| crystal | theory | remark | work of separation (WoS) [J/m^2] |
|---|---|---|---|
| Fm-3m TiN(100) on P-4m2 InGaAs2(100) [zincblende (110)], fit 4 | ML-r2SCAN+rVV10 | this method failed a lab check | 0.81 |
| Sr(10-10) with a PrOI(001) overlayer, fit 4 | ML-r2SCAN+rVV10 | this method failed a lab check | 0.35 |
| ZnPtF6(12-32) with a rhombohedral InSe(0001) overlayer | ML-r2SCAN+rVV10 | this method failed a lab check | 0.21 |
| Pm-3m FeCo(110) on F-43m AlP(111)A | ML-r2SCAN+rVV10 | this method failed a lab check | 2.54 |